Estimates for ideal, clean interfaces

When hexagonal Ru(0001) on top of monoclinic TaSb₂(201̄) is calculated with ML-predicted r²SCAN+rVV10, the separation work is 2.96 J m⁻².
We ran ML-predicted r²SCAN+rVV10 on cubic TbHg(111) on top of monoclinic NbAs₂(101̄) and found that its separation work is 2.56 J m⁻².
When Pm-3m ScAl3(111) on Pm-3m HoHg(110) is calculated with ML-predicted r²SCAN+rVV10, the separation work is 2.15 J m⁻².
When Cmcm CaTi2O4(001) on P-3m1 TiS2(0001) is calculated with ML-predicted r²SCAN+rVV10 (remark: this method failed a lab check: work of separation), the separation work is 1.87 J m⁻².
When P63/mmc Ti2AlC(0001) on Cmcm YGe3(001) is calculated with ML-predicted r²SCAN+rVV10, the separation work is 3.52 J m⁻².
We ran ML-predicted r²SCAN+rVV10 on Im-3m Mo(110) on I-42d CuGaSe2(101) (remark: this method failed a lab check: work of separation) and found that its separation work is 2.41 J m⁻².
We ran ML-predicted r²SCAN+rVV10 on I4/mcm CoSn2(100) on Fm-3m ZrO2(111) (remark: this method failed a lab check: work of separation) and found that its separation work is 0.5 J m⁻².
We ran ML-predicted r²SCAN+rVV10 on Ta(110) deposited on HfSi₂(101) (remark: this method has passed no lab check, and failed one on pairs that react) and found that its ideal work of separation (W_sep) is 4.06 J m⁻².
We ran ML-predicted r²SCAN+rVV10 on orthorhombic MoGe₂(100) on top of tetragonal Rb₂CaH₄(001) (remark: this method failed a lab check: work of separation) and found that its separation work is 0.55 J m⁻².
When P63mc CdSe(10-10) on Fm-3m CaTe(100) is calculated with ML-predicted r²SCAN+rVV10, the separation work is 0.45 J m⁻².
We ran ML-predicted r²SCAN+rVV10 on CuAu-I-type MnPt(001) on top of orthorhombic Ir₂Si(001) and found that its separation work is 4.14 J m⁻².
We ran ML-predicted r²SCAN+rVV10 on Ce(001) on TaN-ended TaN(11−21) (ε-TaN structure) (remark: this method has passed no lab check, and failed one on pairs that react) and found that its ideal work of separation (W_sep) is 3.24 J m⁻².